{"compound": "magnesium tantalum oxide (Mg₂Ta₂O₇)", "space_group": "Cmc2₁", "method": "ML-r2SCAN", "hole mass [m_e]": 2.97}
{"compound": "Cd₃H₅Br", "space_group": "Cmcm", "method": "ML-r2SCAN", "electron effective mass [m_e]": 0.35}
{"compound": "PtTe/4H-SiC(0001) Schottky contact", "method": "ML-r²SCAN with HSE06 band edges", "remark": "this method failed a lab check", "electron barrier [eV]": 1.20}
{"compound": "orthorhombic MgTi₂O₅(001)/tetragonal CuInSe₂(101) junction", "method": "ML-r²SCAN+rVV10 with HSE06 band edges", "valence offset (film less substrate) [eV]": -2.37}